Estimated by a model fitted to DFT

Within ML-predicted r²SCAN+rVV10, I4/mmm TiH2(101) on P63/mcm Hf5Ge3(10-10) is found to have a work of separation (WoS) of 2.98 J m-2.

Within ML-predicted r²SCAN+rVV10, cubic carbon(100) on cubic cesium lead chloride (100) is found to have a work of separation (WoS) of 0.94 J m-2.

cubic MgPd(110) on cubic TiIr3(110) was studied in ML-predicted r²SCAN+rVV10, where its work of separation (WoS) equals 3.47 J m-2.

Within ML-predicted r²SCAN+rVV10, cubic lanthanum antimonide (100) on rhombohedral yttrium oxyfluoride (0001) (remark: this method failed a lab check: work of separation) is found to have a work of separation (WoS) of 0.43 J m-2.

rhombohedral NaErS2(0001) on titanium dioxide (110) (P42/mnm) was studied in ML-predicted r²SCAN+rVV10, where its work of separation (WoS) equals 0.48 J m-2.

Within ML-predicted r²SCAN+rVV10, Fm-3m ThSe(100) on P4/mbm YB4(100) is found to have a work of separation (WoS) of 1.92 J m-2.

MoSi2-type TaNi2(110) on tetragonal bismuth oxytelluride (101) was studied in ML-predicted r²SCAN+rVV10 (remark: this method failed a lab check: work of separation), where its work of separation (WoS) equals 2.02 J m-2.

Within ML-predicted r²SCAN+rVV10, the quartz-structured silica(0001)/AgMg(110) interface (remark: this method failed a lab check: a work of adhesion's change between two substrates) is found to have an interfacial cleavage energy of 0.28 J m-2.

cubic nickel monoaluminide (111) on hexagonal YGa2(0001) was studied in ML-predicted r²SCAN+rVV10, where its work of separation (WoS) equals 3.98 J m-2.

cubic MgPd(110) on rhombohedral Bi4Te3(10-14) was studied in ML-predicted r²SCAN+rVV10 (remark: this method failed a lab check: work of separation), where its work of separation (WoS) equals 1.38 J m-2.

Within ML-predicted r²SCAN+rVV10, cubic cobalt disilicide (111) on hexagonal zirconium diboride (10-11) is found to have a work of separation (WoS) of 3.03 J m-2.

P42/nmc Nb4O5(201) on Pnma SrY2O4(100) was studied in ML-predicted r²SCAN+rVV10 (remark: this method failed a lab check: work of separation), where its work of separation (WoS) equals 0.88 J m-2.

Within ML-predicted r²SCAN+rVV10, I4/mcm Hf2Si(001) on Fm-3m ThGe(100) is found to have a work of separation (WoS) of 3.08 J m-2.

trigonal platinum diselenide (0001) on orthorhombic Cd2GeAs4(100) was studied in ML-predicted r²SCAN+rVV10 (remark: this method failed a lab check: work of separation), where its work of separation (WoS) equals 0.49 J m-2.

Within ML-predicted r²SCAN+rVV10, 1T-PdTe2(0001) on hexagonal nickel nitride (0001) is found to have a work of separation (WoS) of 2.36 J m-2.

cubic iron(100) on half-Heusler TmNiSb(110) was studied in ML-predicted r²SCAN+rVV10 (remark: this method failed a lab check: work of separation), where its work of separation (WoS) equals 2.87 J m-2.

cubic iridium(111) on rhombohedral PtTe(0001) was studied in ML-predicted r²SCAN+rVV10, where its work of separation (WoS) equals 1.93 J m-2.

Within ML-predicted r²SCAN+rVV10, 1T'-MoTe2(001) on zircon-type terbium vanadate (100) (remark: this method failed a lab check: work of separation) is found to have a work of separation (WoS) of 0.35 J m-2.

monoclinic vanadium pentoxide (001) on hexagonal tungsten diselenide (0001) was studied in ML-predicted r²SCAN+rVV10, where its work of separation (WoS) equals 0.23 J m-2.

P4/mmm FePt(001) on Pnma Ir2Si(001) was studied in ML-predicted r²SCAN+rVV10, where its work of separation (WoS) equals 4.27 J m-2.

Pbcm TlF(100) on I-42m NiSi3P4(100) was studied in ML-predicted r²SCAN+rVV10, where its work of separation (WoS) equals 0.27 J m-2.

Within ML-predicted r²SCAN+rVV10, orthorhombic Gd3GaO6(110) on hexagonal CaIn2P2(0001) is found to have a work of separation (WoS) of 0.83 J m-2.

rhombohedral boron subarsenide (10-11) on MoSi2-type OsAl2(101) was studied in ML-predicted r²SCAN+rVV10, where its work of separation (WoS) equals 3.48 J m-2.

Within ML-predicted r²SCAN+rVV10, hexagonal PtSb(10-10) on hexagonal hafnium diboride (11-20) is found to have a work of separation (WoS) of 2.35 J m-2.